Crystal & Symmetry & Functional & Remark & Result \\
\hline
In0.25Ga0.75As0.25P0.75/AlAs0.875P0.125 on GaAs(001) & - & ML-HSE06 + spin-orbit coupling & this method failed a lab check & electron barrier from In$_{0.25}$Ga$_{0.75}$As$_{0.25}$P$_{0.75}$ into AlAs$_{0.875}$P$_{0.125}$ -0.13 eV \\
CdMg$_{3}$SrAs$_{6}$ & Cm & ML-hybrid DFT (HSE06) & - & predicted electronic band gap 0.97 eV \\
HfTi5Ga3FeIr6 & Pmm2 & ML-DFT (r2SCAN) & - & heat of formation -0.83 eV atom⁻¹ \\
amorphous Co71B26Mo3 & - & ML-DFT (r2SCAN) & a learned potential made the glass & material density 8.30 g cm⁻³ \\
Au$_{2}$Ti$_{3}$O$_{2}$ & R$\bar{3}$m & ML-DFT (r2SCAN) & - & heat of formation -1.70 eV atom⁻¹ \\
FeIr gate electrode on HfO$_{2}$, interfacial oxygen 4.5 nm⁻² & - & ML-DFT (r2SCAN) & a learned potential made the glass & unrelaxed work of separation 2.43 J/m^2 \\
amorphous silicon aluminum lanthanum oxynitride (Al/(Si+Al+La) = 0.26, La/(Si+Al+La) = 0.23, N/(N+O) = 0.2) & - & ML-hybrid DFT (HSE06) & a learned potential made the glass & predicted bandgap with tail states 4.53 eV \\
SiGe3C4 & Pnn2 & ML-DD-r2SCANH & - & predicted electronic band gap 3.08 eV \\